Surrogate-model predictions for possibly hypothetical materials (not calculations):

## Ge1 O4 W1 [#76]
ML-r2SCAN results
r2SCAN electronic dielectric constant: 6.4

## Sr5GdMg6O12 [P21/m], (100) surface, from the bulk band edges
ML-r2SCAN results
IP: 2.6 eV

## Ca1 F1 Li1 O6 Ta2 (10-11) surface [#166]
ML-r2SCAN results
IP: 7.0 eV

## junction between NaNbO3 and PbTiO3, coherently strained to (001)-oriented SrHf0.5Sn0.5O3
an ML model of a dielectric-dependent hybrid + SOC results
remark: this method failed a lab check
valence band discontinuity ΔEv (positive if higher in NaNbO3): -0.8 eV

## melt-quenched amorphous Si31.1Ta5.5O38N25.3
ML-HSE06 results
remark: a learned potential made the glass
estimated bandgap with tail states: 3.3 eV

## In3 Se6 Y1 [#12]
ML-HSE06 with spin-orbit coupling where it matters, over all directions results
electron effective mass m*: 0.28 m_e

## Al1 Cr8 Hf1 Ta2 [#156]
ML-r2SCAN results
bulk modulus B: 232 GPa

## MnScN2 [P21/c]
ML-r2SCAN results
plasma frequency: 1.2 eV